Estimates for ideal, clean interfaces

Q: What does surrogate r2SCAN+rVV10 give for a bct In(001)/hexagonal Hf$_{5}$Ge$_{3}$(10-10) stack?
A: The W$_{sep}$ is 2.61 J/m².

Task: estimate the surrogate r2SCAN+rVV10 result for R-3c LaCuO3(10-14) on P63/mmc Ti2AlC(0001).
Answer: W$_{sep}$ 7.48 J/m²

Task: estimate the surrogate r2SCAN+rVV10 result for Fm-3m Cu(111) on P63/mmc Pm(0001).
Answer: W$_{sep}$ 2.81 J/m²

Task: estimate the surrogate r2SCAN+rVV10 result for a cubic NbC(100)/orthorhombic perovskite BaTiO$_{3}$(100) stack (remark: this method failed a lab check: work of separation).
Answer: W$_{sep}$ 1.35 J/m²

Task: estimate the surrogate r2SCAN+rVV10 result for a B1 MgO(100)/tetragonal SrS$_{2}$(112) stack.
Answer: W$_{sep}$ 0.62 J/m²

Q: What does surrogate r2SCAN+rVV10 give for R-3m PtCoO2(0001) on P-3m1 CaZn2As2(0001) (remark: this method failed a lab check: work of separation)?
A: The W$_{sep}$ is 3.15 J/m².

Q: What does surrogate r2SCAN+rVV10 give for a 2H delafossite AgAlO$_{2}$(10-10)/trigonal BaZnO$_{2}$(01-12) stack?
A: The W$_{sep}$ is 1.03 J/m².

Task: estimate the surrogate r2SCAN+rVV10 result for a P4_2/mnm GeO2(100)/Fm-3m Tl2PtCl6(111) stack.
Answer: W$_{sep}$ 0.24 J/m²